{"compound": "AgBSe2", "space_group": "I-42d", "system": "(110) surface", "method": "ML-r2SCAN meta-GGA", "valence band maximum below the vacuum level [eV]": 5.60}
{"compound": "Rh(001) on SrSnO3(001) (orthorhombic perovskite structure)", "method": "ML-r2SCAN+rVV10", "remark": "this method failed a lab check", "ideal work of separation (W_sep) [J/m^2]": 2.15}
{"compound": "MoPd3", "space_group": "I4/mmm", "method": "ML-r2SCAN meta-GGA", "remark": "without LO-TO splitting", "highest Γ-point phonon frequency [1/cm]": 197}
{"compound": "RbTlH4IBr", "space_group": "Imm2", "method": "ML-r2SCAN+rVV10", "estimated band gap Eg [eV]": 3.62}